Estimated by a model fitted to DFT

cubic Ge(111) covered by fcc Ag(110) by ML-estimated r2SCAN+rVV10 (remark: this method failed a lab check: work of separation) => work of separation 1.78 J/m²
P-62m TaN(10-10) on I4/mmm Ba2ZrS4(001) by ML-estimated r2SCAN+rVV10 (remark: this method failed a lab check: work of separation) => work of separation 2.36 J/m²
orthorhombic Ag2BaSnSe4(010) covered by cubic CoAl(110) by ML-estimated r2SCAN+rVV10 (remark: this method failed a lab check: work of separation) => work of separation 1.7 J/m²
orthorhombic Bi2GeO5(100) covered by cubic CsPbCl3(100) by ML-estimated r2SCAN+rVV10 => work of separation 0.59 J/m²
P63/mmc C(0001) on Cmcm ScSi(111) by ML-estimated r2SCAN+rVV10 => work of separation 0.29 J/m²
Ca(111) on Zr-ended ZrB2(0001) (aluminium diboride structure) by ML-estimated r2SCAN+rVV10 (remark: this method has passed no lab check, and failed one on pairs that react) => work of separation 2.17 J/m²
fcc Au(111) covered by tetragonal Nb3Si(110) by ML-estimated r2SCAN+rVV10 => work of separation 3.86 J/m²
Fm-3m Cu(111) on R-3m GeSb2Te4(0001) by ML-estimated r2SCAN+rVV10 (remark: this method failed a lab check: work of separation) => work of separation 1.1 J/m²
orthorhombic Sr2Ta2O7(010) covered by α2-Ti3Al(0001) by ML-estimated r2SCAN+rVV10 (remark: this method failed a lab check: work of separation) => work of separation 1.87 J/m²
orthorhombic YGe(010) covered by orthorhombic CoB(110) by ML-estimated r2SCAN+rVV10 => work of separation 3.28 J/m²
ε-ZnO2H2(001) covered by fcc Ag(111) by ML-estimated r2SCAN+rVV10 (remark: this method failed a lab check: work of separation) => work of separation 0.8 J/m²
cubic Co2MnSi(110) covered by monoclinic Nb2Se(100) by ML-estimated r2SCAN+rVV10 => work of separation 2.55 J/m²
orthorhombic Gd3NbO7(111) covered by bcc Li(100) by ML-estimated r2SCAN+rVV10 (remark: this method failed a lab check: work of separation) => work of separation 1.71 J/m²
Fm-3m Cu(110) on I4/mmm Sr4P2O(001) by ML-estimated r2SCAN+rVV10 (remark: this method failed a lab check: work of separation) => work of separation 1.54 J/m²
trigonal Pr2O3(0001) covered by α-Pa(101) by ML-estimated r2SCAN+rVV10 (remark: this method failed a lab check: work of separation) => work of separation 2.44 J/m²
Pm-3m TmTl(110) on P2/c ScTaO4(010) by ML-estimated r2SCAN+rVV10 (remark: this method failed a lab check: work of separation) => work of separation 1.61 J/m²